Machine-learning estimates, not calculations

At the estimated r²SCAN+rVV10 level, Pnma Cr3C(010) on P63/mmc Ta2AlC(0001) shows a work of separation per unit area of 6.25 J m⁻².
According to estimated r²SCAN+rVV10, the PtSi (011)/Sr₃P₄ (010) interface (remark: this method failed a lab check: work of separation) has a work of separation per unit area of 1.31 J m⁻².
According to estimated r²SCAN+rVV10, the PdTe (101̄0)/SrGd₂O₄ (001) interface (remark: this method failed a lab check: work of separation) has a work of separation per unit area of 0.6 J m⁻².
At the estimated r²SCAN+rVV10 level, I-4 Cu2ZnSnS4(100) on Fm-3m MgSe(100) shows a work of separation per unit area of 0.36 J m⁻².
At the estimated r²SCAN+rVV10 level, the Hf₅Si₃ (101̄0)/CaTiO₃ (100) interface (remark: this method failed a lab check: work of separation) shows a work of separation per unit area of 2.67 J m⁻².
According to estimated r²SCAN+rVV10, the TlBiTe₂ (0001)/HfSe₂ (0001) interface has a work of separation per unit area of 0.27 J m⁻².
At the estimated r²SCAN+rVV10 level, the MoP (101̄1)/ZrSi₂ (021) interface shows a work of separation per unit area of 3.02 J m⁻².
At the estimated r²SCAN+rVV10 level, the TaSe₃ (101̄)/Cd (0001) interface shows a work of separation per unit area of 0.4 J m⁻².
At the estimated r²SCAN+rVV10 level, the Nb₃S₄ (101̄0)/RuO₂ (110) interface shows a work of separation per unit area of 2.3 J m⁻².
At the estimated r²SCAN+rVV10 level, Pnma SrHfO3(010) on Pm-3m SrTiO3(110) shows a work of separation per unit area of 1.61 J m⁻².
At the estimated r²SCAN+rVV10 level, the Ag (110)/CsICl₂ (011̄2) interface (remark: this method failed a lab check: work of separation) shows a work of separation per unit area of 0.43 J m⁻².
At the estimated r²SCAN+rVV10 level, the LaPt₂ (100)/InS (100) interface (remark: this method failed a lab check: work of separation) shows a work of separation per unit area of 2.1 J m⁻².
At the estimated r²SCAN+rVV10 level, P63/mmc Ti2GaN(0001) on Fm-3m Mg2Ge(110) (remark: this method failed a lab check: work of separation) shows a work of separation per unit area of 2.79 J m⁻².
According to estimated r²SCAN+rVV10, Pm-3n V3Sb(100) on Fm-3m Ar(111) (remark: this method failed a lab check: work of separation) has a work of separation per unit area of 0.16 J m⁻².
At the estimated r²SCAN+rVV10 level, the W₂B (001)/Fe₄N (110) interface shows a work of separation per unit area of 5.37 J m⁻².
According to estimated r²SCAN+rVV10, the cubic HfO₂ (111)/CaIn₂P₂ (0001) interface has a work of separation per unit area of 0.87 J m⁻².
According to estimated r²SCAN+rVV10, the tetragonal GeO₂ (100)/ThS₂ (100) interface has a work of separation per unit area of 0.42 J m⁻².
At the estimated r²SCAN+rVV10 level, the Fe₃Al (100)/MoN (101̄0) interface shows a work of separation per unit area of 4.3 J m⁻².
According to estimated r²SCAN+rVV10, P63/mmc Pt2Si3(0001) on Im-3m Nb(111) has a work of separation per unit area of 4.33 J m⁻².
According to estimated r²SCAN+rVV10, the Rh₂O₃ (100)/tetragonal BaTiO₃ (110) interface has a work of separation per unit area of 1.47 J m⁻².
According to estimated r²SCAN+rVV10, the PtGeSe (010)/tetragonal HfO₂ (101) interface has a work of separation per unit area of 0.55 J m⁻².
According to estimated r²SCAN+rVV10, Fm-3m LaSe(100) on Fd-3m HfMo2(110) has a work of separation per unit area of 1.94 J m⁻².
According to estimated r²SCAN+rVV10, the BaAg₂ (011)/Zr₅Te₄ (110) interface has a work of separation per unit area of 0.88 J m⁻².
According to estimated r²SCAN+rVV10, the Au (111)/Pd₂Si (112̄1) interface has a work of separation per unit area of 2.4 J m⁻².
According to estimated r²SCAN+rVV10, the Sr₂Sn (001)/Ge (100) interface has a work of separation per unit area of 1.71 J m⁻².
At the estimated r²SCAN+rVV10 level, C2/m Ni3Sn4(100) on R-3c LaCuO3(01-12) shows a work of separation per unit area of 2.96 J m⁻².
At the estimated r²SCAN+rVV10 level, the MgCu₂ (100)/Ag (110) interface shows a work of separation per unit area of 2.3 J m⁻².
According to estimated r²SCAN+rVV10, the YMg (100)/GdGaO₃ (001) interface (remark: this method failed a lab check: work of separation) has a work of separation per unit area of 2.7 J m⁻².
According to estimated r²SCAN+rVV10, the Tl (101̄0)/YB₄ (001) interface has a work of separation per unit area of 1.5 J m⁻².
At the estimated r²SCAN+rVV10 level, the Sn (110)/Mo₂B (211) interface shows a work of separation per unit area of 2.68 J m⁻².
According to estimated r²SCAN+rVV10, the AuZn (100)/VTc (111) interface has a work of separation per unit area of 3.95 J m⁻².
At the estimated r²SCAN+rVV10 level, the K₂Te (111)/hexagonal CdS (112̄0) interface shows a work of separation per unit area of 0.44 J m⁻².